{"formula": "film of trigonal Zr5Te6(11-20) on post-perovskite CaPtO3(010)", "xc": "ML-r2SCAN+rVV10 with HSE06 band edges", "remark": "this method failed a lab check", "ΦBn [eV]": 0.82}
{"formula": "film of tetragonal SrNb4O6(001) on tetragonal K2PdCl4(111)", "xc": "ML-r2SCAN+rVV10 with HSE06 band edges", "remark": "this method failed a lab check", "ΦBn [eV]": 0.53}
{"formula": "film of CsCl-type SmRh(100) on rhombohedral Fe2O3(0001)", "xc": "ML-r2SCAN+rVV10 with HSE06 band edges", "remark": "this method failed a lab check; 4f levels left out", "ΦBn [eV]": 0.91}
{"formula": "film of D03 LaMg3(111) on orthorhombic Rh2O3(001)", "xc": "ML-r2SCAN+rVV10 with HSE06 band edges", "remark": "this method failed a lab check", "ΦBn [eV]": 0.89}
{"formula": "film of cubic LaB6(111) on rhombohedral Bi2Te2Se(0001)", "xc": "ML-r2SCAN+rVV10 with HSE06 band edges", "remark": "this method failed a lab check", "ΦBn [eV]": -0.92}
{"formula": "film of orthorhombic Ni2Ge(101) on rhombohedral CdCl2(0001)", "xc": "ML-r2SCAN+rVV10 with HSE06 band edges", "remark": "this method failed a lab check", "ΦBn [eV]": 0.56}
{"formula": "film of orthorhombic CrB(010) on orthorhombic Sr2In2O5(100)", "xc": "ML-r2SCAN+rVV10 with HSE06 band edges", "remark": "this method failed a lab check", "ΦBn [eV]": 0.55}
{"formula": "Cmcm CrB(021) on P-4m2 CdZnTe2(100) [zincblende (110)]", "xc": "ML-r2SCAN+rVV10 with HSE06 band edges", "remark": "this method failed a lab check", "ΦBn [eV]": 0.39}